Machine-learning estimates, not calculations

{"formula": "α-quartz SiO2", "case": "vacant O site next to interstitial Cu", "xc": "estimated HSE06", "binding energy (positive if they attract) (Fermi level at mid-gap) [eV]": 0.85}
{"formula": "wurtzite GaN", "case": "complex of the Ta-on-Ga substitution and the N interstitial at nearest-neighbour separation", "xc": "ML-estimated HSE06", "neutral complex dissociation energy [eV]": 2.24}
{"formula": "bixbyite In2O3", "sg": "Ia-3", "case": "Li on In's site next to Na on In's site", "xc": "ML-estimated HSE06", "binding energy (positive if they attract) (Fermi level at mid-gap) [eV]": 0.8}
{"formula": "bulk 2H-WSe2", "case": "extra, interstitial H atom next to a K interstitial", "xc": "ML-estimated HSE06", "binding energy, neutral complex from neutral partners [eV]": 0.21}